Values estimated by a neural network:

| crystal | symmetry | theory | universal anisotropy index |
|---|---|---|---|
| La2CoSnO6 | P-1 | ML-r2SCAN+U | 0.40 |